Values estimated by a neural network for real and hypothetical materials

At the ML-r2SCAN+rVV10 level, cubic CoAl(110) grown on hexagonal Cr2AlC(10-10) (remark: this method failed a lab check) shows a work of separation W_sep of 2.71 J/m².

At the ML-r2SCAN+rVV10 level, Pnna GeAsSe(001) on Fm-3m PbS(110) (remark: this method failed a lab check) shows a work of separation W_sep of 0.29 J/m².

At the ML-r2SCAN+rVV10 level, 1T-PtTe2(0001) grown on trigonal SrZn2As2(0001) (remark: this method failed a lab check) shows a work of separation W_sep of 0.55 J/m².

According to ML-r2SCAN+rVV10, orthorhombic VB(111) grown on L12 CuAu3(111) (remark: this method failed a lab check) has a work of separation W_sep of 3.09 J/m².

At the ML-r2SCAN+rVV10 level, F-43m CdS(111)A on Cmcm La3TaO7(001), fit 2 (remark: this method failed a lab check) shows a work of separation W_sep of 1.11 J/m².

According to ML-r2SCAN+rVV10, Pnma PtSi(101) on Fm-3m La(111) (remark: this method failed a lab check) has a work of separation W_sep of 3.29 J/m².

At the ML-r2SCAN+rVV10 level, I4/mcm Nb5Si3(110) on F-43m SiC(110) (remark: this method failed a lab check) shows a work of separation W_sep of 3.83 J/m².

At the ML-r2SCAN+rVV10 level, Fm-3m DyH2(111) on P4/mmm MnAl(001) (remark: this method failed a lab check) shows a work of separation W_sep of 2.02 J/m².

According to ML-r2SCAN+rVV10, hexagonal Be(0001) grown on monoclinic CoGe(001) (remark: this method failed a lab check) has a work of separation W_sep of 3.46 J/m².

At the ML-r2SCAN+rVV10 level, orthorhombic perovskite SrRuO3(100) grown on cubic MgAg(110) (remark: this method failed a lab check) shows a work of separation W_sep of 2.32 J/m².

At the ML-r2SCAN+rVV10 level, cubic KBr(100) grown on hexagonal GaN(10-10) (remark: this method failed a lab check) shows a work of separation W_sep of 0.49 J/m².

According to ML-r2SCAN+rVV10, orthorhombic Bi2SiO5(100) grown on tetragonal SrTiN2(001) (remark: this method failed a lab check) has a work of separation W_sep of 1.57 J/m².

At the ML-r2SCAN+rVV10 level, SiC(110) [F-43m] grown on orthorhombic BiVO4(010) (remark: this method failed a lab check) shows a work of separation W_sep of 2.00 J/m².

At the ML-r2SCAN+rVV10 level, trigonal BaMg2Sb2(0001) grown on hexagonal In2Se3(10-10) (remark: this method failed a lab check) shows a work of separation W_sep of 0.69 J/m².

At the ML-r2SCAN+rVV10 level, cubic SiC2N4(110) grown on orthorhombic antiperovskite Sr3SiO(100) (remark: this method failed a lab check) shows a work of separation W_sep of 1.09 J/m².

According to ML-r2SCAN+rVV10, R-3m PdCoO2(01-12) on P4/mcc TaTe4(110) (remark: this method failed a lab check) has a work of separation W_sep of 0.74 J/m².

At the ML-r2SCAN+rVV10 level, orthorhombic P2O5(100) grown on cubic TiIr3(111) (remark: this method failed a lab check) shows a work of separation W_sep of 0.62 J/m².

At the ML-r2SCAN+rVV10 level, Pm-3m MgPd(100) on R-3c GaF3(10-14) (remark: this method failed a lab check) shows a work of separation W_sep of 1.84 J/m².

According to ML-r2SCAN+rVV10, cubic GaAs(100) grown on monoclinic As2Se3(010) (remark: this method failed a lab check) has a work of separation W_sep of 0.54 J/m².

At the ML-r2SCAN+rVV10 level, Pbcn Mo2C(010) on R-3 CaPdF6(01-12) (remark: this method failed a lab check) shows a work of separation W_sep of 4.74 J/m².

According to ML-r2SCAN+rVV10, orthorhombic Sc2Te3(001) grown on tetragonal ZnGeAs2(110) (remark: this method failed a lab check) has a work of separation W_sep of 0.80 J/m².

At the ML-r2SCAN+rVV10 level, hexagonal MnSb(10-10) grown on antifluorite Rh2P(110) (remark: this method failed a lab check) shows a work of separation W_sep of 2.13 J/m².

At the ML-r2SCAN+rVV10 level, CrB-type NiB(010) grown on trigonal Li2ZrF6(10-11), coincidence cell 4 (remark: this method failed a lab check) shows a work of separation W_sep of 0.30 J/m².

At the ML-r2SCAN+rVV10 level, cubic BaF2(110) grown on NaTl-type LiGa(111) (remark: this method failed a lab check) shows a work of separation W_sep of 0.82 J/m².

According to ML-r2SCAN+rVV10, cubic RbAu(110) grown on tetragonal MgF2(110) (remark: this method failed a lab check) has a work of separation W_sep of 0.52 J/m².

According to ML-r2SCAN+rVV10, hexagonal CuI(11-20) grown on rhombohedral Bi2Te3(0001) (remark: this method failed a lab check) has a work of separation W_sep of 0.21 J/m².

According to ML-r2SCAN+rVV10, hexagonal BaAg5(0001) grown on cubic SrHg(110) (remark: this method failed a lab check) has a work of separation W_sep of 1.54 J/m².

At the ML-r2SCAN+rVV10 level, perovskite GdGaO3(001) grown on orthorhombic Al4CO4(010) (remark: this method failed a lab check) shows a work of separation W_sep of 2.00 J/m².

At the ML-r2SCAN+rVV10 level, marcasite-type CuSe2(010) grown on orthorhombic perovskite SrRuO3(101) (remark: this method failed a lab check) shows a work of separation W_sep of 1.25 J/m².

According to ML-r2SCAN+rVV10, trigonal HfS2(0001) grown on orthorhombic Sb2S3(100) (remark: this method failed a lab check) has a work of separation W_sep of 0.22 J/m².

According to ML-r2SCAN+rVV10, trigonal SiTe2(01-11) grown on TiSi2(010) [Fddd] (remark: this method failed a lab check) has a work of separation W_sep of 1.55 J/m².

At the ML-r2SCAN+rVV10 level, bcc Na(100) grown on rhombohedral MoS2(0001) (remark: this method failed a lab check) shows a work of separation W_sep of 0.70 J/m².